1. Pb2SeO (space group Pmn21): ML-r²SCAN+rVV10 shifted to the HSE06 gap estimated absorption threshold measured from the band-gap energy 0.36 eV
2. B26H22O10 (space group P-1, triclinic): ML-r²SCAN+rVV10 shifted to the HSE06 gap estimated absorption threshold measured from the band-gap energy 0.10 eV
3. Ru2Cr2Cd6Ag2O17 (space group P6_3/mmc, hexagonal): ML-r²SCAN shifted to the HSE06 gap estimated absorption threshold measured from the band-gap energy 0.11 eV
4. Ti6V7Fe7O30 (space group P1): ML-r²SCAN+U shifted to the HSE06 gap estimated absorption threshold measured from the band-gap energy 0.09 eV
5. KNaRuF6 (space group P312): ML-r²SCAN shifted to the HSE06 gap estimated absorption threshold measured from the band-gap energy 0.29 eV
6. disodium hexafluorozirconate (Na2ZrF6) (space group P-62m, hexagonal): ML-r²SCAN shifted to the HSE06 gap estimated absorption threshold measured from the band-gap energy 0.14 eV
7. At2OBr8 (space group C2/m, monoclinic): ML-r²SCAN+rVV10 shifted to the HSE06 gap estimated absorption threshold measured from the band-gap energy 0.19 eV
8. Cr3Sc2Y6La9Te30 (space group P-1, triclinic): ML-r²SCAN+rVV10 shifted to the HSE06 gap estimated absorption threshold measured from the band-gap energy 0.28 eV
9. KNaSrHgSbAs (space group Pmc21): ML-r²SCAN+rVV10 shifted to the HSE06 gap estimated absorption threshold measured from the band-gap energy 0.17 eV
10. CoMn2MgGe4O12 (space group P4/nmm, tetragonal): ML-r²SCAN+U shifted to the HSE06 gap estimated absorption threshold measured from the band-gap energy 1.12 eV
11. VBaOF5 (space group Pbcm, orthorhombic): ML-r²SCAN shifted to the HSE06 gap estimated absorption threshold measured from the band-gap energy 0.06 eV
12. HgKCsS2 (space group Cmme, orthorhombic): ML-r²SCAN+rVV10 shifted to the HSE06 gap estimated absorption threshold measured from the band-gap energy 0.37 eV